Approximate values from a learned model for possibly hypothetical materials (not first-principles results)

ML-DFT-r2SCAN gives monoclinic CdAlON in P2₁/c a vibrational Helmholtz energy A_vib at 200 K of 62 meV atom⁻¹.
ML-r2SCAN+rVV10 predicts that CaF2 in P42/nmc has a vibrational Helmholtz energy A_vib at 200 K of 36 meV atom⁻¹.